ML estimates for known or invented materials.

crystal	space group	method	plasma frequency [eV]
Ca4GePt2Zn	R-3m	ML-r2SCAN	3.97